Neural-network predictions for possibly hypothetical materials (not first-principles results)

When a-SiAlZrBOxNy (Si:Al:Zr:B = 51:32:12:5, O:N = 84:16) is calculated with ML-r2SCAN+rVV10 (remark: a learned potential made the glass), the dens. is 2.99 g/cm³.
When a-Hf₀.₄₇Sn₀.₃₁Zr₀.₂₂O₂ is calculated with ML-r2SCAN+rVV10 (remark: a learned potential made the glass), the dens. is 7.67 g/cm³.
When a-HfYOxNy (Hf:Y = 88:12, O:N = 54:46) is calculated with ML-r2SCAN+rVV10 (remark: a learned potential made the glass), the dens. is 9.47 g/cm³.
When a-Ge₃₈Se₄₈Te₁₄ is calculated with ML-r2SCAN+rVV10 (remark: a learned potential made the glass), the dens. is 4.62 g/cm³.
We ran ML-r2SCAN+rVV10 on amorphous Si86Ba9Al5 oxynitride with 47% N (remark: a learned potential made the glass) and found that its dens. is 3.05 g/cm³.
We ran ML-DFT-r2SCAN on B₁₄Co₅₇Fe₂₉ metallic glass (remark: a learned potential made the glass) and found that its dens. is 8.15 g/cm³.
When amorphous Si73Co14Ge13 oxide is calculated with ML-r2SCAN+rVV10 (remark: a learned potential made the glass), the dens. is 2.64 g/cm³.
We ran ML-r2SCAN+rVV10 on a-Y₀.₄₈Zr₀.₂₇Hf₀.₂₅O₁.₇₆ (remark: a learned potential made the glass) and found that its dens. is 6.36 g/cm³.